Values estimated by a neural network for materials that may not exist.

ML-r2SCAN meta-GGA predicts that Na6SeF12 (R-3) has a magnetic moment of 0.000 μB per atom.
ML-r2SCAN+rVV10 gives Sn5Se9 (R-3m) a V/N of 26.5 Å³/atom.
ML-r2SCAN meta-GGA gives Bi2Rh5Si2Sn (P4/mbm, No. 127) a real part ε_1 of the complex permittivity for 633 nm light of 0.8.
ML-r2SCAN meta-GGA gives SrLaPtHg (Amm2) a ratio of bulk modulus to shear modulus of 2.80.